Machine-learning estimates, not calculations

- P6/mmm YSi$_2$(10-10)/P-4m2 Si$_3$Ge(110) [diamond structure (100)] stack: ML-predicted r2SCAN+rVV10 (remark: this method failed a lab check: work of separation) work of separation 2.44 J/m²
- Im-3m Nb(110)/R-3m KLaO$_2$(0001) stack: ML-predicted r2SCAN+rVV10 (remark: this method failed a lab check: work of separation) work of separation 0.36 J/m²
- Fm-3m VN(100)/Fd-3m Ge(110) stack: ML-predicted r2SCAN+rVV10 (remark: this method failed a lab check: work of separation) work of separation 1.38 J/m²
- Pnnm CrB$_4$(001)/Cmc2$_1$ Mg$_2$PN$_3$(100) stack: ML-predicted r2SCAN+rVV10 (remark: this method failed a lab check: work of separation) work of separation 1.86 J/m²
- P6/mmm YB2(11-20) on Pm-3m PaIr3(110): ML-predicted r2SCAN+rVV10 work of separation 5.25 J/m²
- I4/mcm Zr$_2$Si(101)/P-62m SrAs(10-10) stack: ML-predicted r2SCAN+rVV10 (remark: this method failed a lab check: work of separation) work of separation 1.81 J/m²
- Fd-3m HfW$_2$(111)/Fm-3m ScSe(100) stack: ML-predicted r2SCAN+rVV10 work of separation 2.32 J/m²
- C2/m Pt$_3$Si(11-1)/P4/mmm TiAl(110) stack: ML-predicted r2SCAN+rVV10 work of separation 4.3 J/m²
- Pm-3m TiRe(111)/P2$_1$/c MoO$_2$(010) stack: ML-predicted r2SCAN+rVV10 work of separation 2.95 J/m²
- Co-terminated CoSi(111) (FeSi type)/Cu(001) interface: ML-predicted r2SCAN+rVV10 (remark: this method has passed no lab check, and failed one on pairs that react) work of separation 3.03 J/m²
- Cmcm ZrSi(010)/Fm-3m PtIn$_2$(111) stack: ML-predicted r2SCAN+rVV10 work of separation 1.75 J/m²
- P6$_3$/mmc SrCuAs(0001)/Fm-3m SrCl$_2$(111) stack: ML-predicted r2SCAN+rVV10 work of separation 0.32 J/m²